None of the values below was calculated or measured; each is a machine-learned estimate of what the named method would yield. Some random noise has been added.

The ML-estimated HSE06 value of the neutral-pair binding energy (positive when the pair is more stable than its separate neutral parts) for a single C atom replacing P as a nearest neighbour of the Au interstitial in GaP is about 0.97 eV.
Applied to the Bi-on-O substitution in the first coordination shell of a single W interstitial in Si2N2O (Cmc21) (remark: all defects neutral), ML-estimated HSE06 gives the defect-pair binding energy as 3.8 eV.
The pairing energy (isolated neutral defects minus neutral pair, positive if bound) obtained with ML-estimated HSE06 for the nearest-neighbour pair of Sc at a site normally held by C and Pt on the C sublattice in C is 3.1 eV.
Applied to Li substituting for Si paired with the Sb-on-Zr substitution at nearest-neighbour distance in zircon, ZrSiO4, ML-estimated HSE06 gives the binding energy (neutral pair relative to its separate neutral parts, positive if bound) as 5.92 eV.
As for the Nb interstitial directly beside O on the N sublattice in wurtzite GaN, the pair binding strength (energy by which the neutral pair lies below its separate neutral constituents) with ML-estimated HSE06 comes out at 0.4 eV.
System: a pair of adjacent defects in cubic BN comprising the Li-on-B substitution and the Cl interstitial; functional: ML-estimated HSE06; neutral complex binding energy: about 4.96 eV.
In ML-estimated HSE06, the pair binding energy associated with a complex of the Be_Al substitutional defect and a single As atom replacing O at nearest-neighbour separation in Al2O3 (R-3c) (remark: all defects neutral) is 2.70 eV.
With exchange and correlation described by ML-estimated HSE06, the neutral-state binding energy for rutile SnO2 with an extra Hf atom between lattice sites sitting right next to Bi at a site normally held by O is 0.0 eV.
The ML-estimated HSE06 functional places the neutral-pair binding energy (positive when the pair is more stable than its separate neutral parts) for substitutional Bi on the O site in the first coordination shell of an interstitial S atom in TiO2 (P42/mnm) at 1.2 eV.
The ML-estimated HSE06 pair dissociation energy (energy needed to split the neutral pair into isolated neutral defects) for the first-neighbour pair formed by Si substituting for N and the Cl_i defect in GaN (P63mc) is 2.5 eV.
At the ML-estimated HSE06 level, the pair binding energy (energy of the isolated neutral defects minus that of the neutral pair) for one P atom in place of a host O atom immediately neighbouring P occupying one Hf site in HfO2 (P21/c) is 5.4 eV.
Q: What is the ML-estimated HSE06 pair binding strength (energy by which the neutral pair lies below its separate neutral constituents) for the Sn_Ti substitutional defect and an empty O lattice site on neighbouring sites in TiO2 (P42/mnm)? A: 0.0 eV.
Our ML-estimated HSE06 estimate of the pair binding energy (neutral charge states, negative if unbound) for a defect pair in Al2O3 (C2/m) with an extra Pt atom between lattice sites next to substitutional Cl on the O site is 0.0 eV.
Q: What is the ML-estimated HSE06 defect-pair binding energy for a pair of adjacent defects in rutile SnO2 comprising the Ru_i defect and interstitial Cr (remark: all defects neutral)? A: -0.2 eV.
System: a single Co interstitial and the Al interstitial side by side in bulk 2H-WS2; functional: ML-estimated HSE06; binding energy (cost of moving the two defects far apart, all species neutral): 1.2 eV.
In this work, the defect-pair binding energy (all species neutral, positive for attraction) for the Te_S substitutional defect directly beside one Sr atom in place of a host Mo atom in MoS2 (P63/mmc) at the ML-estimated HSE06 level is about 0.36 eV.
